Learned estimates of DFT results for known or invented materials:

* LaTa(PO4)2(CrO4) (space group Cc, no. 9): ML-r2SCAN meta-GGA optical dielectric constant calculated with r2SCAN 3.51
* Sr3P14 (space group P2_1/c, no. 14): ML-r2SCAN meta-GGA high-frequency relative permittivity 6.92
* Ag2SnTe2 (space group Pm, no. 6): ML-HSE06 hybrid DFT high-frequency relative permittivity 16.0
* Tl2SCl6 (space group Fm-3m): ML-r2SCAN and r2SCAN+rVV10 high-frequency relative permittivity 4.54
* Zn7BeTeSe7 (space group P3m1, no. 156): ML-r2SCAN meta-GGA high-frequency relative permittivity 6.38
* CdBr2 (space group R-3m, no. 166): ML-r2SCAN and r2SCAN+rVV10 high-frequency relative permittivity 3.80
* K2Mn(SeO4)2·2H2O (space group P-1): ML-HSE06 hybrid DFT high-frequency relative permittivity 2.46
* BaSr2Hg9O12 (space group P2, no. 3): ML-PBE0 high-frequency relative permittivity 4.24
* BaNi(SeO4)2 (space group P1, no. 1): ML-r2SCAN+U and HSE06 high-frequency relative permittivity 2.99
* BaMo2H8 (space group Immm, no. 71): ML-r2SCAN+U and HSE06 high-frequency relative permittivity 6.11
* RbSr23Zr3TaO32 (space group Fmm2, no. 42): ML-r2SCAN0 high-frequency relative permittivity 3.12
* C14H17ClO3S (space group P21): ML-r2SCAN meta-GGA optical dielectric constant calculated with r2SCAN 2.68
* Hg2GeSe2O2 (space group P2_1/c, no. 14): ML-r2SCAN meta-GGA optical dielectric constant calculated with r2SCAN 6.45
* In6Cu2Ge3Te4P (space group P-1, no. 2): ML-r2SCAN meta-GGA optical dielectric constant calculated with r2SCAN 15.6
* Mn2SiO4 (space group Fd-3m, no. 227): ML-r2SCAN+U and HSE06 high-frequency relative permittivity 3.53
* ZnGa2P2S (space group Pmn2_1, no. 31): ML-r2SCAN and r2SCAN+rVV10 high-frequency relative permittivity 7.87
* Cu2SiTe2S (space group Cmc21): ML-r2SCAN and PBEsol+U high-frequency relative permittivity 13.5
* Rb8Fe2O7 (space group P2_1/c, no. 14): ML-HSE06 hybrid DFT high-frequency relative permittivity 2.96
* PbZrO4 (space group Cmmm, no. 65): ML-r2SCAN meta-GGA optical dielectric constant calculated with r2SCAN 5.23
* Ba2Se3 (space group I4_1md, no. 109): ML-r2SCAN and r2SCAN+rVV10 high-frequency relative permittivity 5.98
* La3CuO6 (space group Cmc2_1, no. 36): ML-HSE06 hybrid DFT high-frequency relative permittivity 4.60
* Ti7SnNb8Sb8O48 (space group P1): ML-r2SCAN and HSE06 high-frequency relative permittivity 5.17
* Ga2TiO5 (space group Cmcm): ML-r2SCAN meta-GGA optical dielectric constant calculated with r2SCAN 4.43
* RaMgGeTe4 (space group I-4, no. 82): ML-r2SCAN meta-GGA optical dielectric constant calculated with r2SCAN 6.98